{"formula": "Sc2SnO", "sg": "Cmcm", "case": "O interstitial migration, path: the easiest", "xc": "ML-r2SCAN on a learned potential's paths", "activation energy for migration [eV]": 0.94}
{"formula": "CaMnFeAs2", "sg": "P4/mmm", "xc": "ML-r2SCAN", "remark": "without LO-TO splitting", "highest phonon wavenumber at q = 0 (without LO–TO splitting) [1/cm]": 285}
{"formula": "CdSe0.375Te0.625/MgSe0.875Te0.125 on AlP0.3125Sb0.6875(110)", "xc": "ML-HSE06+SOC", "remark": "this method failed a lab check", "valence band lineup (first layer measured from the second layer) [eV]": 1.37}
{"formula": "Li(110)/AuZn(111) stack, coincidence cell 4", "xc": "ML-r2SCAN+rVV10", "remark": "this method failed a lab check", "work of separation [J m⁻²]": 2.31}